glassy S<sub>0.57</sub>Si<sub>0.29</sub>Te<sub>0.14</sub>; ML-r2SCAN with HSE06's shift (remark: a learned potential made the glass; this method failed a lab check); predicted Tauc gap 1.97 eV